Machine-learning estimates (not first-principles results):

- tetragonal Sc2Ti2Sb2N [I4/mmm, tetragonal]: ML-DFT-r2SCAN T_Debye 372 K
- monoclinic Li3V5O8 [C2/m, monoclinic]: ML-r²SCAN+U T_Debye 702 K
- orthorhombic Mg6FeZn5 [Cmmm, orthorhombic]: ML-DFT-r2SCAN T_Debye 343 K
- tetragonal SiSc4S5 [I4/m, tetragonal]: ML-DFT-r2SCAN T_Debye 494 K
- monoclinic Y6Bi2SbSe3 [C2/m, monoclinic]: ML-r²SCAN+rVV10 T_Debye 278 K
- ZrFeRuGe [F-43m]: ML-DFT-r2SCAN T_Debye 452 K
- Sr3Ir2S9 [R-3c]: ML-DFT-r2SCAN T_Debye 227 K
- cubic Nb4Ga2C [Fd-3m, cubic]: ML-DFT-r2SCAN T_Debye 489 K
- orthorhombic Y6CdTl5 [Cmmm, orthorhombic]: ML-DFT-r2SCAN T_Debye 181 K
- rhombohedral CoGe2Al4 [R-3m, rhombohedral]: ML-DFT-r2SCAN T_Debye 450 K
- tetragonal Ni9ZnC2 [P4/mmm, tetragonal]: ML-DFT-r2SCAN T_Debye 512 K
- tetragonal Au8Sc [I4/mmm, tetragonal]: ML-DFT-r2SCAN T_Debye 141 K
- tetragonal SMg6Si2 [P4/mmm, tetragonal]: ML-DFT-r2SCAN T_Debye 509 K
- Ba3LaZnCuAg6 [I4/mmm]: ML-DFT-r2SCAN T_Debye 155 K
- KCo4Si8 [P63/mcm]: ML-DFT-r2SCAN T_Debye 504 K
- orthorhombic PO(OH) [Pmn2_1, orthorhombic]: ML-r²SCAN+U T_Debye 374 K